Estimates, from a fitted model

Columns: ML-estimated a-axis lattice constant [angstroms]; ML-estimated formation enthalpy [eV/atom]; ML-estimated thermal conductivity κ [W/m·K]; ML-estimated indentation hardness [GPa]; ML-estimated bulk modulus [GPa]
cubic CaLu4Pd (F-43m), 12.28 -0.37 3.26 2.3 53
tetragonal B13NiTb4 (P4/mnc), 7.39 -0.62 19.3 20 166
cubic LiBr0.54Cl0.46 (Fm-3m), 5.338 -1.95 1.60 0.30 30.0
hexagonal Ca6PtSb2 (P-62m), 8.21 -0.91 1.13 2.8 42.8
tetragonal CoNa6O4 (P42/nmc), 7.30 -1.49 3.11 2.9 55
tetragonal Ga2InSm2 (P4/mbm), 7.47 -0.69 9.6 3.6 67
tetragonal CdCuKS2 (I4/mmm), 4.335 -0.84 1.17 1.5 36.9
tetragonal Ag2O2Zn (P43212), 6.40 -0.75 1.45 2.6 99
tetragonal ClO4SmY2 (P4/mmm), 4.032 -3.71 3.32 5.2 90
rhombohedral H6KMo (R-3), 8.20 -0.05 2.98 1.5 15.4
hexagonal Ti3Si0.38Ge0.62C2 (P63/mmc), 3.092 -0.90 32.1 3.3 175
Au0.9Ru0.1 (Fm-3m), 8.18 0.11 35.2 1.6 163
Cr3GaAu2 (P63/mmc), 4.598 -0.08 10.8 4.1 132
tetragonal AlB2Fe4Si (I4/mcm), 5.686 -0.37 11.2 11 203
hexagonal ErFe6Ti6 (P6/mmm), 5.636 -0.24 11.6 9 149
cubic Nb3Au0.4Pt0.6 (Pm-3n), 5.352 -0.28 8.1 7.1 221
Ca4SbPO (I4mm), 4.593 -1.82 1.72 4.0 58
rhombohedral P4Rh (R-3m), 7.46 -0.55 19.9 13 148
trigonal Ag3C6Cs2N6Na (P-31m), 7.95 0.03 0.90 1.6 18.7
cubic Ge3Y (Pm-3m), 4.418 -0.52 22.7 2.3 76
Hf0.81Zr0.19 (P63/mmc), 3.475 -0.07 22.4 2.2 104
tetragonal Co0.1Cu1.35Mn0.58As0.97 (P4/nmm), 5.586 -0.14 6.2 2.6 87
trigonal Ca3Nb2O9Zn (P-3m1), 5.318 -3.03 1.89 8 146
cubic NaNiO4V (Fd-3m), 7.89 -2.08 3.69 6.0 88